Machine-learning estimates, not calculations

We ran ML-HSE06 on a Hf atom occupying a Ge lattice site adjacent to a Sb atom occupying a Ge lattice site in hexagonal GeO2 (remark: shallow levels aren't counted) and found that its charge-state transition level (1+/0) referenced to the VBM is 4.55 eV.
We ran surrogate HSE06 on N on O's site next to W on Y's site in cubic Y2O3 [Ia-3] and found that its Eb (energy released on pairing) for N_O[1+] + W_Y[3+] → (N_O-W_Y)[4+] is 0.31 eV.
We ran estimated HSE06 on a S atom occupying a N lattice site adjacent to a Be interstitial defect in β-Si3N4 [#176] and found that its Eb (energy released on pairing) for neutral defects is 1.03 eV.
We ran estimated HSE06 on Ge on Al's site next to P on O's site in θ-Al2O3 [C2/m] (remark: shallow levels aren't counted) and found that its charge-state transition level (0/2-) referenced to the VBM is 5.87 eV.
When a Li interstitial defect adjacent to a N interstitial defect in m-HfO2 is calculated with estimated HSE06, the Eb (energy released on pairing) for Fermi energy at mid-gap is 0.64 eV.
When a vacancy of Ga next to interstitial N in CuAu-I ordered InGaAs2 [P-4m2] (an ordered alloy) is calculated with ML-estimated HSE06, the Eb (energy released on pairing) for V_Ga[2-] + N_i[0] → (V_Ga-N_i)[2-] is 1.45 eV.
When a Mg atom occupying a B lattice site adjacent to a Sn atom occupying a B lattice site in h-BN [#194] is calculated with ML-HSE06 (remark: shallow levels aren't counted), the charge-state transition level (0/2-) referenced to the VBM is 4.24 eV.
We ran surrogate HSE06 on a Cl atom occupying an O lattice site adjacent to a W atom occupying an In lattice site in bixbyite In2O3 and found that its Eb (energy released on pairing) for Cl_O[1+] + W_In[3+] → (Cl_O-W_In)[4+] is -1.33 eV.
We ran surrogate HSE06 on S on Si's site next to Sn on Si's site in 4H-SiC [P63mc] and found that its Eb (energy released on pairing) for S_Si[1+] + Sn_Si[0] → (S_Si-Sn_Si)[1+] is 0.09 eV.
We ran ML-estimated r2SCAN on Te migration by the vacancy mechanism in ZrO2 [P21/c] (monoclinic, on O's site, paired with a vacancy of O, charge 0) and found that its migration barrier is 2.98 eV.
When a Hf atom occupying a Si lattice site adjacent to a Sr atom occupying a Si lattice site in orthorhombic N2 O1 Si2 [#36] is calculated with ML-predicted HSE06, the Eb (energy released on pairing) for Fermi energy at the conduction band edge is -0.99 eV.
We ran ML-HSE06 on a Ti substitutional adjacent to a C interstitial defect in Ge-I and found that its Eb (energy released on pairing) for neutral defects is 0.63 eV.
We ran ML-estimated HSE06 on a S atom occupying a N lattice site adjacent to a Sr atom occupying an Al lattice site in wurtzite AlN [#186] and found that its Eb (energy released on pairing) for Fermi energy at the valence band edge is -0.19 eV.
We ran estimated r2SCAN on V_B-mediated Be_B diffusion in zinc-blende BAs (neutral charge state) and found that its migration barrier is 3.6 eV.
When Ga on As's site next to Mg on Ga's site in zinc-blende GaAs [F-43m] is calculated with ML-estimated HSE06 (remark: shallow levels aren't counted), the charge-state transition level (1+/0) under the CBM is 1.22 eV.
When Zn migration by the interstitial mechanism in ZrSiO4 [I41/amd] (zircon-type, charge 0) is calculated with ML-estimated HSE06, the migration barrier is 0.19 eV.
We ran surrogate HSE06 on Mn on Zn's site next to Ti on Zn's site in InGaZnO4 [P2/m] (an ordered alloy) and found that its Eb (energy released on pairing) for Mn_Zn[1+] + Ti_Zn[2+] → (Mn_Zn-Ti_Zn)[3+] is -0.45 eV.
We ran estimated HSE06 on an O atom occupying an As lattice site adjacent to an Al vacancy in zinc-blende AlAs [#216] and found that its Eb (energy released on pairing) for Fermi energy at mid-gap is 2.06 eV.
We ran surrogate HSE06 on Cd on Hf's site next to interstitial Na in HfZrO4 [Pc] (an ordered alloy) (remark: shallow levels aren't counted) and found that its charge-state transition level (1-/3-) referenced to the VBM is 5.33 eV.
When a Sb atom occupying a Mo lattice site adjacent to a S vacancy in 2H-MoS2 is calculated with surrogate HSE06, the Eb (energy released on pairing) for Fermi energy at mid-gap is 0.39 eV.
When an O atom occupying a P lattice site adjacent to a Ta atom occupying a Ga lattice site in cubic GaP is calculated with ML-HSE06 (remark: shallow levels aren't counted), the charge-state transition level (1+/0) referenced to the VBM is 1.41 eV.
When a Fe atom occupying an In lattice site adjacent to a Nb atom occupying an In lattice site in ZB InP is calculated with ML-predicted HSE06, the Eb (energy released on pairing) for Fe_In[0] + Nb_In[2+] → (Fe_In-Nb_In)[2+] is 0.06 eV.
We ran estimated HSE06 on a Ge substitutional adjacent to a Fe interstitial defect in cubic C [#227] and found that its Eb (energy released on pairing) for neutral defects is 0.32 eV.
We ran estimated HSE06 on a B atom occupying a Zn lattice site adjacent to a Zn self-interstitial in wurtzite ZnO and found that its Eb (energy released on pairing) for neutral defects is 0.89 eV.